ML estimates for known or invented materials (not first-principles results).

According to ML-r2SCAN, the (101) surface plane of Hf7SnO16 (space group P1) has a surface energy per unit area of 1.4 J/m2.

At the ML-r2SCAN level, the (101) surface plane of ZrFGa (space group Pnma) shows a surface energy per unit area of 1.0 J/m2.

At the ML-r2SCAN level, the (120) surface of Bi3O4I (space group Pna21) shows a surface energy per unit area of 0.3 J/m2.

According to ML-r2SCAN, the (010) surface plane of HgCd3Nb4O14 (space group Pmna) has a surface energy per unit area of 1.1 J/m2.

According to ML-r2SCAN, the (103) surface plane of Y4AuCd3 (space group P4/mmm) has a surface energy per unit area of 1.1 J/m2.

At the ML-r2SCAN level, the (110) surface plane of ZnVN2 (space group I-42d) shows a surface energy per unit area of 1.3 J/m2.

According to ML-r2SCAN, the (001) surface plane of ThNb5C2N4 (space group P21/m) has a surface energy per unit area of 1.5 J/m2.

At the ML-r2SCAN+U level, the (01-15) surface plane of Mn2MgTeO6 (space group R3) shows a surface energy per unit area of 1.1 J/m2.

At the ML-r2SCAN+rVV10 level, the (011) surface of Ge2SbAs3 (space group Imm2) shows a surface energy per unit area of 0.5 J/m2.

At the ML-r2SCAN level, the (110) surface of Rh2PdAl (space group Fm-3m) shows a surface energy per unit area of 1.9 J/m2.

At the ML-r2SCAN level, the (10-17) surface plane of PdCuBi (space group R3m) shows a surface energy per unit area of 0.7 J/m2.

At the ML-r2SCAN level, the (10-14) surface plane of K7H21PbF30 (space group R-3c) shows a surface energy per unit area of 0.2 J/m2.